Formula & Space group & System & Functional & Remark & Result \\
\hline
amorphous Si24.6Al16.4O28.9N30 & - & - & ML-r2SCAN & a learned potential made the glass & zero-frequency dielectric constant 8 \\
Cr2S3 & R-3c & - & ML-HSE06 & - & clamped-ion dielectric permittivity ε(∞) 10 \\
amorphous Al61Ta39 oxide & - & - & ML-r²SCAN with HSE06's shift & a learned potential made the glass; this method failed a lab check & predicted E_g (Tauc) 4.9 eV \\
CuLu2S8Tl3Y2 & No. 2 & (1-10) surface plane & ML-r2SCAN & - & specific surface energy 0.4 J/m² \\
Ti8C5(01-15)/NdRhO3(001) & - & - & ML-r²SCAN+rVV10 with HSE06 band edges & this method failed a lab check; 4f levels left out & barrier height Φ_Bn 0.9 eV \\
1T-AuS2 homobilayer & - & - & ML-r²SCAN+rVV10 & this method failed a lab check & separation energy per unit area 0.32 J/m² \\
LaScO3/KTaO3 interface, coherently strained to (001)-oriented Ca0.5Pb0.5Zr0.5Ge0.5O3 & - & - & an ML model of a dielectric-dependent hybrid + SOC & this method failed a lab check & conduction band lineup (KTaO3 measured from LaScO3) -2.6 eV \\
Sb5Se8 & No. 216 & (110) surface plane & ML-r²SCAN+rVV10 & - & specific surface energy 0.2 J/m² \\
LaWC2 & Pnma & (103) surface & ML-PBEsol & - & specific surface energy 1.7 J/m² \\
Zn3Si2NiMo4Rh5 & C2/m & - & ML-r2SCAN & - & unscreened plasma frequency 3.0 eV \\
Al4YZn8 & No. 139 & (310) surface plane & ML-r2SCAN & - & work function 4.2 eV \\
BiCa2InO6 & No. 146 & - & ML-r2SCAN & - & predicted electronic band gap 1.9 eV \\
Al(Ta) alloy at 550 K & - & - & ML-r2SCAN & - & ΔG_seg at grain boundaries -0.3 eV \\
amorphous germanium-silicon-selenium (19 at.% Ge, 14 at.% Si and 67 at.% Se) & - & - & an ML model of a learned potential & - & mass density 3.5 g/cm^3 \\
Ba5F28Mg8Sr & No. 123 & temperature: 300 & ML-r2SCAN & - & average LTC at room temperature excluding isotope scattering, from r2SCAN Boltzmann transport calculations 2.2 W/(m·K) \\
amorphous arsenic-selenium (22 at.% As and 78 at.% Se) & - & - & ML-r²SCAN+D3 & a learned potential made the glass & predicted electronic gap not counting tail states 1.6 eV \\
Al8CoLa2 & No. 123 & - & ML-r2SCAN & - & unscreened plasma frequency 4.1 eV \\
O12P3Ti2Tl & No. 167 & H_i & ML-HSE06 & further charges may be stable & donor level (+/0) above E_v 3.3 eV \\
Cu4HfY3 & No. 123 & - & ML-r2SCAN & - & elastic shear modulus 39 GPa \\
Ir2La5Se8Sr5 & No. 83 & - & ML-r2SCAN & - & bulk modulus K 55 GPa \\
C3Hf2Zr & No. 164 & - & ML-r2SCAN & - & ρ(300 K) 14 μΩ·cm \\
Pb2S4SnSr & No. 74 & - & ML-r²SCAN+rVV10 & - & hole effective mass 0.19 mₑ \\
C10H10Cl10Cu3N2 & No. 2 & - & ML-HSE06 & - & predicted electronic band gap 2.6 eV \\
Ti2CCl2 contact to monolayer GaSe & - & - & ML-r²SCAN+rVV10 with HSE06 band edges & this method failed a lab check & barrier height Φ_Bn 1.4 eV \\